Estimates, from a fitted model

Columns: ML-estimated rigidity modulus [gigapascals]; ML-estimated formation enthalpy [eV/atom]; ML-estimated volume modulus [GPa]
Co3Al2Y = 78, -0.46, 134
Nb2Ta = 46.0, -0.04, 181
Rb3Gd(VO4)2 = 23.3, -2.71, 47.4
SrDy2Si2 = 43.1, -0.71, 62
Sn3Eu5 = 22.7, -0.82, 34.9
K1.2Na0.8Pb2O3 = 15.8, -1.38, 29.4
MoH6 = 16.7, 0.20, 20.5
SnAg2NiF8 = 20.4, -2.07, 61
hexagonal InFeSrTe4 [No. 173] = 13.7, -0.75, 27.0
O2GeC = 14.4, -1.15, 16.2
Li0.15Mg0.85O = 113, -3.02, 147